Estimated by a model fitted to DFT

crystal  space group  system  functional  remark  result
HfZrO4  Pc  P on Zr's site next to interstitial O, an ordered alloy  ML-predicted HSE  shallow levels aren't counted  (+/-) defect level above the top of the valence band 2.06 eV
alpha-quartz silicon dioxide  #154  bromine–nitrogen complex ($\mathrm{Br_{O}}$–$\mathrm{N_{O}}$)  ML-estimated HSE  shallow levels aren't counted  (0/2-) defect level above the top of the valence band 6.83 eV
4H-SiC  P63mc  Sn on C's site next to interstitial C  ML-HSE  shallow levels aren't counted  (3+/2+) defect level above the top of the valence band 0.24 eV
alpha-Al2O3  R-3c  C on O's site next to Mn on Al's site  ML-predicted HSE  shallow levels aren't counted  (3+/2+) defect level above the top of the valence band 1.99 eV
monoclinic hafnia  -  silicon–silicon complex ($\mathrm{Si_{Hf}}$–$\mathrm{Si_{O}}$)  estimated HSE  shallow levels aren't counted  (2+/0) defect level above the top of the valence band 3.26 eV
baddeleyite (zirconium dioxide)  -  oxygen–tin complex ($\mathrm{O_{Zr}}$–$\mathrm{Sn_{Zr}}$)  ML-estimated HSE  shallow levels aren't counted  acceptor ionization energy (0/-) 3.27 eV
h-boron nitride  -  aluminum–oxygen complex ($\mathrm{Al_{B}}$–$\mathrm{O_{N}}$)  ML-predicted HSE  shallow levels aren't counted  (+/0) defect level above the top of the valence band 3.58 eV